# A fitted model's guesses for real and hypothetical materials

TaPt2 contact on GaP (001)
functional: ML-r²SCAN
interface energy: 1.13 J/m²

tetragonal HoWO4Cl [P4/nmm, tetragonal]
functional: ML-r2SCAN, quasi-harmonic to first order
mean linear thermal expansion at 300 K by r2SCAN: 9.6 10⁻⁶/K